compound & symmetry & theory & v$_F$,rms [×10⁵ m/s] \\
\hline
monoclinic Li$_2$PaTiSe$_4$ & P2/m, No. 10 & ML-r2SCAN & 1.95 \\
Bi2MoO5 & Pc & ML-r2SCAN+rVV10 & 3.30 \\